Properties predicted by machine learning for materials that may not exist:

Sr7Ga3 in P6_3mc
functional: ML-DFT (r2SCAN)
elastic tensor component C11: 33 GPa

La5In2Mg in I4/mcm
functional: ML-DFT (r2SCAN)
elastic tensor component C11: 56 GPa

YCaZn4 in P6/mmm
functional: ML-DFT (r2SCAN)
elastic tensor component C11: 138 GPa

AgCa2InS4 in I-42m
functional: ML-DFT (r2SCAN)
elastic tensor component C11: 64 GPa

Mg3CuSiMo3Pd in P2_12_12_1
functional: ML-DFT (r2SCAN)
elastic tensor component C11: 237 GPa

YSc2NiO6 in Cc
functional: ML-r²SCAN+U
elastic tensor component C11: 274 GPa

LaY6MgAl8C8 in R3m
functional: ML-DFT (r2SCAN)
elastic tensor component C11: 218 GPa

TaNbCrW in F-43m
functional: ML-DFT (r2SCAN)
elastic tensor component C11: 349 GPa

Ba3Ge2La2 in P2_1/m
functional: ML-r²SCAN+rVV10
elastic tensor component C11: 41 GPa

Ti3Zr2Ru3 in Immm
functional: ML-DFT (r2SCAN)
elastic tensor component C11: 325 GPa

CaFe2Sn2 in P4/mbm
functional: ML-DFT (r2SCAN)
elastic tensor component C11: 117 GPa

MnNb7VCo7Si14 in P4/mmm
functional: ML-DFT (r2SCAN)
elastic tensor component C11: 398 GPa

Rb2Ac2Mn4O11 in Cmmm
functional: ML-r²SCAN+U
elastic tensor component C11: 260 GPa

Pd6SiSb in Cmce
functional: ML-DFT (r2SCAN)
elastic tensor component C11: 215 GPa

CaSb2O4 in P1
functional: ML-r²SCAN+U
elastic tensor component C11: 64 GPa

Tl3ZnSbRhF9 in P2_1/m
functional: ML-r²SCAN+rVV10
elastic tensor component C11: 68 GPa

Pb4Bi in Pm
functional: ML-DFT (r2SCAN)
elastic tensor component C11: 51 GPa

SrAu2GeS4 in C2/c
functional: ML-r²SCAN+rVV10 and r²SCAN
elastic tensor component C11: 66 GPa

Na3GaSe3 in P2_1/c
functional: ML-r²SCAN+rVV10
elastic tensor component C11: 41 GPa

YPt2Ga2 in P4/nmm
functional: ML-DFT (r2SCAN)
elastic tensor component C11: 175 GPa

Rb8Sb2S in Immm
functional: ML-r²SCAN+rVV10
elastic tensor component C11: 23 GPa

Ba2Sc3HgBi3Se12 in P-1
functional: ML-r²SCAN+rVV10
elastic tensor component C11: 71 GPa

LiRbSr2O6 in C2/c
functional: ML-r²SCAN+U
elastic tensor component C11: 107 GPa

Na5CoF8 in I-4
functional: ML-DFT (r2SCAN)
elastic tensor component C11: 77 GPa

Ca2Co2Ni3C4 in P1
functional: ML-DFT (r2SCAN)
elastic tensor component C11: 254 GPa

BPd2Pt in P4mm
functional: ML-DFT (r2SCAN)
elastic tensor component C11: 299 GPa

Ga6Fe3Co5Ir10 in P-43m
functional: ML-DFT (r2SCAN)
elastic tensor component C11: 341 GPa

Y6TiSb2 in P-62m
functional: ML-DFT (r2SCAN)
elastic tensor component C11: 102 GPa

YAmTe2S2 in P-6m2
functional: ML-r²SCAN+rVV10
elastic tensor component C11: 100 GPa

Ba2FeMn2O7 in P-42_1m
functional: ML-r²SCAN+U and HSE06
elastic tensor component C11: 169 GPa

Sn3Mg2Ti in P4/mmm
functional: ML-DFT (r2SCAN)
elastic tensor component C11: 91 GPa

V7Ga in I4/mmm
functional: ML-DFT (r2SCAN)
elastic tensor component C11: 222 GPa